Surrogate-model predictions

At the ML-r²SCAN+rVV10 level, Fm-3m Fe3Al(100) on P63/mmc PtSb(10-10) shows a work of interfacial separation of 2.85 J m-2.
According to ML-r²SCAN+rVV10, Zn(0001) on Pd2Si(10−11) (Fe2P structure) (remark: this method has passed no lab check, and failed one on pairs that react) has a work of separation (WoS) of 2.13 J m-2.
According to ML-r²SCAN+rVV10, R-3m RbDyO2(10-14) on C2/m In2Si2O7(110) has a work of interfacial separation of 1.24 J m-2.
According to ML-r²SCAN+rVV10, an Al (111)/LaNi2 (111) stack has a work of interfacial separation of 2.69 J m-2.
At the ML-r²SCAN+rVV10 level, a Ga (100)/MgF2 (100) stack (remark: this method failed a lab check: work of separation) shows a work of interfacial separation of 0.31 J m-2.
At the ML-r²SCAN+rVV10 level, a Ni (100)/PtSi (101) stack shows a work of interfacial separation of 3.71 J m-2.
According to ML-r²SCAN+rVV10, an YCu5 (10-10)/NbGa3 (112) stack has a work of interfacial separation of 2.77 J m-2.
At the ML-r²SCAN+rVV10 level, a Hf5Ge3 (10-10)/hexagonal NbN (10-11) stack shows a work of interfacial separation of 3.69 J m-2.
According to ML-r²SCAN+rVV10, a TiAl (101)/Ta5Si3 (110) stack has a work of interfacial separation of 3.92 J m-2.
At the ML-r²SCAN+rVV10 level, a BaPdS2 (010)/YCuO2 (10-10) stack shows a work of interfacial separation of 0.75 J m-2.
According to ML-r²SCAN+rVV10, a cubic GaN (110)/SrMg2As2 (10-11) stack has a work of interfacial separation of 0.99 J m-2.
According to ML-r²SCAN+rVV10, a PtSn2 (111)/PdCoO2 (0001) stack has a work of interfacial separation of 3.17 J m-2.